# Surrogate-model predictions for real and hypothetical materials

crystal  symmetry  system  theory  remark  result
amorphous Te62Nb38 oxide  -  -  ML-r²SCAN+rVV10  a learned potential made the glass  Young's modulus 55 GPa
GeSi4C5  P63mc, no. 186  -  ML-r²SCAN+rVV10  -  predicted band gap 2.4 eV
a-TiAlSiOx (Ti:Al:Si = 46:33:21)  -  -  ML-r²SCAN+rVV10  a learned potential made the glass  Young's modulus 112 GPa
YSi2(11-20) (P6/mmm)/CdS(11-20) (P63mc) contact  -  -  ML-r²SCAN+rVV10 with HSE06 band edges  this method failed a lab check  electron barrier 0.2 eV
Fe4Ag9Pt2  P21, no. 4  -  ML-r2SCAN  -  bulk modulus 129 GPa
YAlSi  P-6m2, no. 187  (0001) face  ML-r2SCAN  -  surface energy 1.4 J/m2
largely disordered Mg3Tl/amorphous HfO2  -  -  ML-r2SCAN  a learned potential made the glass; this method failed a lab check  effective work function 3.3 eV
Ti8Ir3RhN6  P1  -  ML-r2SCAN  -  shear modulus 123 GPa
bytízite (Cu3SbSe3)  -  Hf(Cu) defect  ML-r²SCAN with HSE06 band edges  further charges may be stable  transition level above valence band (0/-1) 1.1 eV
CaZn3S4  P-421m  Zn on S's site  ML-HSE06  further charges may be stable  transition level above valence band (+1/0) 2.2 eV
amorphous SiO2/HfO2 with an oxide layer of 75% Gd and 25% Eu  -  -  ML-r2SCAN  a learned potential made the glass; this method failed a lab check; the HfO2 is largely crystalline  threshold shift -0.45 V
Sm7ErNb8P8O8  Pm-3m, no. 221  -  ML-r2SCAN  -  plasma frequency 2.8 eV